Learned estimates of DFT results for real and hypothetical materials (not simulated directly).

Task: estimate the ML-r2SCAN+rVV10 result for a (110)-oriented Y7Ni2Se2 surface in Imm2, #44.
Answer: work function 3.17 eV

Task: estimate the ML-r2SCAN result for a (310)-oriented V4In surface in I4/m, #87.
Answer: work function 4.39 eV

Q: What does ML-r2SCAN give for a (20-21)-oriented SrAg2Ga surface in P63/mmc, #194?
A: The work function is 3.26 eV.

Q: What does ML-r2SCAN give for the (210) surface of Co2Zn in F-43m?
A: The work function is 4.43 eV.